| formula | functional | remark | unrelaxed W_sep [J/m²] |
|---|---|---|---|
| BaOs/a-ZrO2 interface | ML-r²SCAN | a learned potential made the glass | 2.29 |
| Al3Pt/a-SiO2 interface | ML-r²SCAN | a learned potential made the glass | 0.90 |
| crystalline WAlC2/a-Al2O3 interface, interfacial oxygen 7 nm⁻² | ML-r²SCAN | a learned potential made the glass | 2.05 |
| Mn3Co/a-Al2O3 interface | ML-r²SCAN | a learned potential made the glass | 2.07 |
| largely disordered BaPt/a-ZrO2 interface, interfacial oxygen 4.5 nm⁻² | ML-r²SCAN | a learned potential made the glass | 2.88 |
| Rh3Ir/a-HfO2 interface | ML-r²SCAN | a learned potential made the glass | 1.74 |
| GaZr on amorphous Al2O3 with 2 O/nm² between them | ML-r²SCAN | a learned potential made the glass | 2.46 |
| crystalline Cd on amorphous ZrO2 with 2 O/nm² between them | ML-r²SCAN | a learned potential made the glass | 2.04 |
| largely disordered BaLa/a-ZrO2 interface | ML-r²SCAN | a learned potential made the glass | 3.67 |
| Mg3Hf/a-SiO2 interface | ML-r²SCAN | a learned potential made the glass | 1.19 |
| PtRe on amorphous HfO2 with 7 O/nm² between them | ML-r²SCAN | a learned potential made the glass | 2.39 |
| Mo3Tl on amorphous HfSiO4 | ML-r²SCAN | a learned potential made the glass | 0.55 |
| crystalline MoPd/a-HfO2 interface | ML-r²SCAN | a learned potential made the glass | 2.23 |
| crystalline MoHfN2/a-Al2O3 interface | ML-r²SCAN | a learned potential made the glass | 1.94 |
| PbGa on amorphous HfO2 | ML-r²SCAN | a learned potential made the glass | 0.39 |
| Sb3Ni on amorphous HfO2 | ML-r²SCAN | a learned potential made the glass | 0.28 |